Estimates for ideal, clean interfaces

Within ML-estimated r2SCAN+rVV10, Pbcn V2C (010) on top of Pnma Ni3B (001) is found to have a separation work of 5.48 J/m².